Estimated by a model fitted to DFT

compound & theory & remark & result \\
\hline
Ba (110)/BaSO$_4$ (100) (baryte structure) interface & surrogate r2SCAN+rVV10 & this method failed a lab check: a work of adhesion's change between two substrates & work of interfacial separation per unit area 0.9 J/m2 \\
I4/mcm Hf2Ge(112) on Pm-3m ErMg(110) & surrogate r2SCAN+rVV10 & - & interface separation energy 2.7 J/m2 \\
cubic LuPd (100)/cubic RbCl (100) junction & surrogate r2SCAN+rVV10 & this method failed a lab check: work of separation & interface separation energy 0.4 J/m2 \\
P42/mnm MoO2(001) on R-3m SrZrN2(10-14) & surrogate r2SCAN+rVV10 & this method failed a lab check: work of separation & interface separation energy 1.8 J/m2 \\
hexagonal Re (0001)/cubic SrPd$_2$ (111) junction & surrogate r2SCAN+rVV10 & - & interface separation energy 2.6 J/m2 \\
tetragonal TiGa$_3$ (001)/tetragonal ZrSiS (001) junction & surrogate r2SCAN+rVV10 & - & interface separation energy 1.3 J/m2 \\
cubic SrTl (111)/L12 CuAu$_3$ (110) junction & surrogate r2SCAN+rVV10 & - & interface separation energy 2.5 J/m2 \\
trigonal Ti$_6$O (0001)/orthorhombic PdSi (011) junction & surrogate r2SCAN+rVV10 & - & interface separation energy 3.8 J/m2 \\
Na(110) on Ta2C(01−12) (anti-CdI2 structure) & surrogate r2SCAN+rVV10 & this method has passed no lab check, and failed one on pairs that react & work of interfacial separation per unit area 1.4 J/m2 \\
cubic ZnS (100)/cubic Rb$_3$AuO (110) junction & surrogate r2SCAN+rVV10 & - & interface separation energy 0.8 J/m2 \\
rock-salt GdSb (100)/rhombohedral Bi$_3$Se$_4$ (0001) junction & surrogate r2SCAN+rVV10 & - & interface separation energy 0.9 J/m2 \\
cubic TbHg (100)/cubic Si (100) junction & surrogate r2SCAN+rVV10 & this method failed a lab check: work of separation & interface separation energy 3.2 J/m2 \\